Q: What does ML-r2SCAN give for the (100) surface of ordered Mo5Ge1.5Si1.5 (Fmm2)?
A: The surface energy σ is 2.14 J m-2.